ML estimates for known or invented materials.

BeZn₂CdTe₄ [No. 82], hydrogen at an interstitial site (Hᵢ) by an ML model of the study of a defect (r2SCAN+rVV10, against HSE06's band edges) (remark: further charges may be stable) → defect formation enthalpy at mid-gap EF under the growth conditions most favourable to the defect 1.8 eV
Ca3NiAu [C2/m], (100) surface by ML-r²SCAN → γ_surf 0.5 J m⁻²
Hf₂MgNa₂N₄ [No. 194] by ML-r²SCAN → formation energy -1.3 eV atom⁻¹
Bi₃Sn₂Au₄ [No. 19], (210) slab by ML-r²SCAN → work function φ 4.3 eV
amorphous Ga₂₉S₄Se₅₉Te₈ by ML-r2SCAN+rVV10 (remark: a learned potential made the glass) → ΔEf -0.4 eV atom⁻¹
VCuNa₂Se₄ [No. 70], neutral copper monovacancy (v_Cu), copper-rich environment by ML-r2SCAN+rVV10 → formation energy E_f 1.3 eV
amorphous Cu₅₇N₂₈Nb₁₅ by ML-r²SCAN (remark: a learned potential made the glass) → ρ 7.1 g/cc
Mg₂AsN₃ [No. 36] by ML-GW (G0W0@r2SCAN) → estimated band gap Eg 4.7 eV
In0.125Al0.125Ga0.75As0.125P0.875/In0.4375Ga0.5625As0.8125P0.1875 on InP(001) by ML-HSE06 + SOC (remark: this method failed a lab check) → band offset CBM(In₀.₄₃₇₅Ga₀.₅₆₂₅As₀.₈₁₂₅P₀.₁₈₇₅) − CBM(In₀.₁₂₅Al₀.₁₂₅Ga₀.₇₅As₀.₁₂₅P₀.₈₇₅) -0.4 eV
amorphous Sb70Ti30 oxynitride with 28% N by an ML model of a learned potential → ρ 5.0 g/cc
RuNa₃H₇ [No. 136] by ML-r²SCAN (remark: without LO-TO splitting) → highest optical phonon frequency at Γ 2116 cm^-1
MgTa₂O₆(101) contacted by ZrSi(010) by ML-r2SCAN+rVV10 with HSE06 band edges (remark: this method failed a lab check) → Schottky barrier Φn 0.6 eV
V2ZnSiTe4 [I-42m], Zn on Si's site by ML-r2SCAN+rVV10 with HSE06 band edges (remark: further charges may be stable) → (0/-1) thermodynamic transition level above the valence band edge 0.3 eV
Cd₇HgTe₈ [No. 216], substitutional lithium impurity at the mercury site (Li_Hg) by ML-r2SCAN+rVV10 with HSE06 band edges (remark: further charges may be stable) → (0/-1) thermodynamic transition level above the valence band edge 0.0 eV
double-layer TaOsSe₄ by ML-r2SCAN+rVV10 (remark: this method failed a lab check) → work of adhesion 0.36 J m⁻²
Al₄ThY₂DyO₁₂ [No. 6], neutral oxygen monovacancy (V_O), oxygen-rich environment by ML-r²SCAN → formation energy E_f 6.8 eV